Estimated by a model fitted to DFT

Crystal; Space group; Case; Theory; Remark; Result
anatase titanium dioxide; -; aluminum at the titanium position neighboring calcium at the titanium position; surrogate HSE; shallow levels aren't counted; transition level above valence band (-1/-3) 1.55 eV
wurtzite AlN; P63mc; B on Al's site next to Mn on Al's site; surrogate HSE; -; binding energy (positive if they attract) (B_Al(0) + Mn_Al(0) → B_Al–Mn_Al(0)) 0.26 eV
Si (silicon); -; single vacancy neighboring a potassium interstitial defect; surrogate HSE; -; binding energy (positive if they attract) (v_Si(-2) + K_i(+1) + e⁻ → v_Si–K_i(-2)) 1.59 eV
HfZrO4 (HZO); Pc, No. 7; carbon at the oxygen position neighboring a copper interstitial defect, ordered arrangement of the alloy atoms; ML-HSE; shallow levels aren't counted; transition level above valence band (-1/-3) 5.22 eV